Surrogate-model predictions

Task: estimate the surrogate r²SCAN+rVV10 result for LaCd(110) (Pm-3m) on Nb$_2$GaC(0001) (P6$_3$/mmc).
Answer: work of separation 2.93 J/m2

Q: What does surrogate r²SCAN+rVV10 give for MoGe$_2$(001) (Pnma) on AgAuF$_4$(110) (I4/mcm) (remark: this method failed a lab check: work of separation)?
A: The work of separation is 2.31 J/m2.

Q: What does surrogate r²SCAN+rVV10 give for Pd$_3$Sn(110) (Pm-3m) on CeO$_2$(110) (Fm-3m) (remark: this method failed a lab check: work of separation)?
A: The work of separation is 1.78 J/m2.

Q: What does surrogate r²SCAN+rVV10 give for Ge(111) (Fd-3m) on Pd$_3$P$_2$S$_8$(0001) (P-3m1)?
A: The work of separation is 0.39 J/m2.

Task: estimate the surrogate r²SCAN+rVV10 result for Pmmn Cu3Al(021) on Pmn21 WTe2(001).
Answer: work of separation 0.79 J/m2

Task: estimate the surrogate r²SCAN+rVV10 result for Ca-ended CaSnO$_3$(010) (orthorhombic perovskite structure) with a Zn(0001) overlayer (remark: this method failed a lab check: a work of adhesion's change between two substrates).
Answer: work of separation 0.85 J/m2

Task: estimate the surrogate r²SCAN+rVV10 result for BaPd(010) (Cmcm) on Na(110) (Im-3m).
Answer: work of separation 0.45 J/m2

Task: estimate the surrogate r²SCAN+rVV10 result for PtSi(011) (Pnma) on Sb$_2$Te(0001) (P-3m1).
Answer: work of separation 0.83 J/m2

Q: What does surrogate r²SCAN+rVV10 give for SnO$_2$(110) (P4$_2$/mnm) on K$_2$SnCl$_6$(110) (Fm-3m)?
A: The work of separation is 0.52 J/m2.

Q: What does surrogate r²SCAN+rVV10 give for F-43m ZnS(111)B on Pmn21 Ag3PSe4(010)?
A: The work of separation is 0.57 J/m2.

Task: estimate the surrogate r²SCAN+rVV10 result for R-3c Ni3C(10-14) on Fm-3m NbC(100).
Answer: work of separation 3.35 J/m2

Q: What does surrogate r²SCAN+rVV10 give for C(110) (Fd-3m) on YF$_3$(101) (Pnma)?
A: The work of separation is 0.36 J/m2.